a-SiO2–MgO (87 mol% SiO2, 13 mol% MgO) was studied in ML-r2SCAN (remark: a learned potential made the glass), where its formation energy equals -2.91 eV/atom.

Cs4KCuO2S (P4/mmm) was studied in ML-r2SCAN and r2SCAN+rVV10, where its static dielectric constant equals 10.0.